Estimates, from a fitted model

compound | ML-estimated formation enthalpy [eV/atom]
Ce2Pt2O5, -2.42
K2La2SnBr12, -1.84
TaH4IO4, -1.52
LaFe0.1Co0.9O2.992, -2.59
NaPH6, -0.04
trigonal Sr(HO)2 (space group P-3m1), -2.01
titanium diphosphide, -0.88
Nd4Dy3Zr4GaO20, -3.70
CsCuAg5Se4, -0.37
Sb2FeAs, -0.12
Rb3KBe2F8, -3.33
ZnAg5Te2Cl3, -0.52
CdClI, -1.00
CsTlTe2, -0.66
Sm2SSe2, -2.26
Si3H2O7, -2.58
Ce0.9Sm0.1O1.9, -3.81
NbBr2, -1.05
FeP3, -0.41
CeSi3, -0.54
Ti3Zn3O12N2, -2.12
Na2SnGeC2S7, -0.49
Na3BH6, -0.30
monoclinic diboron triselenide (space group P2_1/c), -0.23
Y2Ag17, -0.14
CF8Ho2Na2Pt, -3.08
K4RbZr2Br13, -1.89
dinickel trisulfide, -0.43
NaTe, -0.80
cubic Cs2KLaCl6 (space group Fm-3m), -2.47
cobalt tribromide, -0.59
Ca2PbS4, -1.47